ML estimates for known or invented materials (not calculations).

[ML-HSE06, on the structure from r2SCAN+U] triclinic La2ZnMoO6 (space group No. 1): clamped-ion dielectric permittivity ε(∞) = 4.81